Learned estimates of DFT results for known or invented materials (not first-principles results).

Q: What does ML-r²SCAN with HSE06's shift give for a-Hf-Al-O-N (cation ratio Hf:Al = 52:48, N/(N+O) = 0.16) (remark: a learned potential made the glass; this method failed a lab check)?
A: The estimated Eg (Tauc) is 4.41 eV.

Q: What does ML-r²SCAN with HSE06's shift give for a-BaTeLaOx (Ba:Te:La = 61:34:5) (remark: a learned potential made the glass; this method failed a lab check)?
A: The estimated Eg (Tauc) is 3.79 eV.

Q: What does ML-r²SCAN with HSE06's shift give for amorphous Si67Ge17Ti12P4 oxide (remark: a learned potential made the glass; this method failed a lab check)?
A: The estimated Eg (Tauc) is 5.06 eV.

Task: estimate the ML-r²SCAN with HSE06's shift result for a-MgBOx (Mg:B = 71:29) (remark: a learned potential made the glass; this method failed a lab check).
Answer: estimated Eg (Tauc) 5.28 eV

Q: What does ML-r²SCAN with HSE06's shift give for a-Ge–Sb–Te (32 at.% Ge, 20 at.% Sb and 48 at.% Te) (remark: a learned potential made the glass; this method failed a lab check)?
A: The estimated Eg (Tauc) is 0.41 eV.

Q: What does ML-r²SCAN with HSE06's shift give for a-LaZrHfOx (La:Zr:Hf = 53:36:11) (remark: a learned potential made the glass; this method failed a lab check)?
A: The estimated Eg (Tauc) is 5.22 eV.

Task: estimate the ML-r²SCAN with HSE06's shift result for a-SiBZnOx (Si:B:Zn = 65:24:11) (remark: a learned potential made the glass; this method failed a lab check).
Answer: estimated Eg (Tauc) 6.14 eV

Q: What does ML-r²SCAN with HSE06's shift give for a-TeNbHfOx (Te:Nb:Hf = 43:32:25) (remark: a learned potential made the glass; this method failed a lab check)?
A: The estimated Eg (Tauc) is 3.85 eV.

Task: estimate the ML-r²SCAN with HSE06's shift result for amorphous Si72La28 oxynitride with 19% N (remark: a learned potential made the glass; this method failed a lab check).
Answer: estimated Eg (Tauc) 5.29 eV

Task: estimate the ML-r²SCAN with HSE06's shift result for amorphous Ti74Fe26 oxide (remark: a learned potential made the glass; this method failed a lab check).
Answer: estimated Eg (Tauc) 3.91 eV

Q: What does ML-r²SCAN with HSE06's shift give for amorphous Hf41Al28La17Fe14 oxynitride with 9% N (remark: a learned potential made the glass; this method failed a lab check)?
A: The estimated Eg (Tauc) is 4.17 eV.

Task: estimate the ML-r²SCAN with HSE06's shift result for amorphous aluminum silicon oxide (Si/(Al+Si) = 0.05) (remark: a learned potential made the glass; this method failed a lab check).
Answer: estimated Eg (Tauc) 5.60 eV

Task: estimate the ML-r²SCAN with HSE06's shift result for a-Ge–Te–Se (39 at.% Ge, 52 at.% Te and 9 at.% Se) (remark: a learned potential made the glass; this method failed a lab check).
Answer: estimated Eg (Tauc) 0.47 eV

Q: What does ML-r²SCAN with HSE06's shift give for amorphous Ga69Ta31 oxide (remark: a learned potential made the glass; this method failed a lab check)?
A: The estimated Eg (Tauc) is 4.65 eV.

Task: estimate the ML-r²SCAN with HSE06's shift result for a-PTiSiOx (P:Ti:Si = 37:35:28) (remark: a learned potential made the glass; this method failed a lab check).
Answer: estimated Eg (Tauc) 4.39 eV

Q: What does ML-r²SCAN with HSE06's shift give for amorphous Ge12P3Se71Te14 (remark: a learned potential made the glass; this method failed a lab check)?
A: The estimated Eg (Tauc) is 1.29 eV.